A fitted model's guesses (not first-principles results):

With ML-DFT-r2SCAN, we obtain for GdCo8Si6B2 (space group C2/m, No. 12) a shear modulus of 120 GPa.
With ML-DD-RSH-CAM, we obtain for O on P's site in K6Li3In4P7 (space group Cmce) (remark: further charges may be stable) a (0/+) CTL above the VBM of 1.50 eV.
With ML-DFT-r2SCAN, we obtain for Ti4Mn2CuGa(112) surface (space group P-4m2, No. 115) an electron work function of 4.28 eV.
Calculations on a cubic KCl (100)/trigonal HfSe2 (0001) stack with ML-r2SCAN+rVV10 with HSE06 band edges yield a barrier height for holes going from KCl to HfSe2 of -1.36 eV.
Calculations on Ta2Co on BP(001) with ML-DFT-r2SCAN yield an interfacial energy of 1.24 J/m².
Calculations on Ba2SrMn3B2O10 (space group P-1, No. 2) with ML-r2SCAN+U yield an effective mass (holes) of 3.6 m0.
With ML-DFT-r2SCAN, we obtain for the Al2O3/FeIr interface, with 4.5 interfacial O atoms per nm² (remark: a learned potential made the glass) a rigid work of separation of 1.90 J/m².
With ML-DFT-r2SCAN, we obtain for Hf2Ga2N (space group P-3m1, No. 164) a shear modulus of 70 GPa.
With ML-HSE06+SOC, we obtain for the AlxGa1−xN (x = 0.25)/InxAl1−xN (x = 0.125) interface, strained to Mg0.125Zn0.875O (0001) (remark: this method failed a lab check) a barrier height for holes going from Al0.25Ga0.75N to In0.125Al0.875N of 0.28 eV.
With ML-r2SCAN with HSE06 band edges, we obtain for a RhAs/AlSb (001) stack (remark: this method failed a lab check) a barrier height Φ_Bn of 1.00 eV.
Calculations on the Sb (01-12)–1L phosphorene interface with ML-r2SCAN+rVV10 with HSE06 band edges (remark: this method failed a lab check) yield a barrier height Φ_Bn of 0.50 eV.
Calculations on ordered BeZn2Se1.5S1.5 (space group Cmc21, No. 36) with ML-HSE06 with spin-orbit coupling where it matters, averaged at 300 K, over all directions yield an average effective mass of holes with the HSE06 hybrid functional of 0.70 m0.
With ML-r2SCAN+rVV10, we obtain for Fm-3m NaBr(110) on R-3 ZnTiO3(10-14) (remark: this method failed a lab check) an interfacial work of separation of 0.55 J/m².
With ML-DFT-HSE06, we obtain for ZrIrFeAl (space group F-43m, No. 216) an estimated band gap of 1.13 eV.
With an ML model of a dielectric-dependent hybrid+SOC, we obtain for the KTaxSb1−xO3 (x = 0.5)/BaxCa1−xSnO3 (x = 0.5) interface, strained to Sr0.5Pb0.5SnO3 (001) (remark: this method failed a lab check) a barrier height for electrons going from KTa0.5Sb0.5O3 to Ba0.5Ca0.5SnO3 of -0.98 eV.
With ML-DFT-r2SCAN, we obtain for the HfO2/Au3C interface (remark: a learned potential made the glass) a rigid work of separation of 0.98 J/m².
With ML-DFT-r2SCAN, we obtain for CdMo2N2S2(10-10) surface (space group P-3m1, No. 164) a γ_surf of 1.72 J/m².
With ML-r2SCAN+rVV10, we obtain for Nb6AsSI13F2 (space group C2221, No. 20) an incompressibility of 19.1 GPa.
Calculations on Zr4SnGa2N2 (space group Pmmn, No. 59) with ML-DFT-r2SCAN yield an E_f of -1.11 eV atom⁻¹.
With ML-DFT-HSE06, we obtain for the point defect O_Ti in Ti2RuO6 (space group Pbcn, No. 60) (remark: further charges may be stable) a (0/+) CTL above the VBM of 0.62 eV.
Calculations on La2TiTe4S (space group Pbam, No. 55) with ML-r2SCAN+rVV10 yield a shear modulus of 32.5 GPa.
With ML-DFT-HSE06, we obtain for hafnium tungstate (space group P2/c, No. 13) an estimated band gap of 4.77 eV.
With ML-DFT-r2SCAN, we obtain for the Mo–Zn antisite pair in ScMo4Zn8 (space group I4/mmm, No. 139) (charge: 0) an E_f (close antisite pair) of 1.51 eV.
With ML-r2SCAN+rVV10, we obtain for the (110) surface of Sc2MnB2 (space group P4/mbm) a γ_surf of 2.29 J/m².
With ML-DFT-r2SCAN, we obtain for a CaAu5/4H-SiC (000-1) stack an interfacial energy of 1.15 J/m².
Calculations on HfW4C5(01-18) surface (space group R-3m, No. 166) with ML-DFT-r2SCAN yield a γ_surf of 3.30 J/m².
Calculations on Y2RhZn (space group R3m, No. 160) with ML-r2SCAN+rVV10 yield an ω_p of 3.88 eV.
With an ML model of a dielectric-dependent hybrid+SOC, we obtain for the CaHfO3/SrHfO3 interface, strained to KNbO3 (001) (remark: this method failed a lab check) a barrier height for electrons going from CaHfO3 to SrHfO3 of -0.37 eV.
Calculations on the In–Ta antisite pair in TaPd9In2 (space group P4/mmm, No. 123) (charge: 0) with ML-DFT-r2SCAN yield an E_f (close antisite pair) of 0.14 eV.
Calculations on Li2Ag4P6O18·2H2O(001) surface (space group P-1, No. 2) with ML-r2SCAN+rVV10 yield an E_vac − E_VBM of 6.20 eV.
With ML-DFT-r2SCAN, we obtain for La2Cu4AuSi3 (space group P-4m2) an estimated band gap of 0.00 eV.
Calculations on Se migration by the vacancy mechanism in Am5Se4 (space group I4/m) (path: the easiest) with ML-r2SCAN on a learned potential's paths yield a diffusion barrier of 1.68 eV.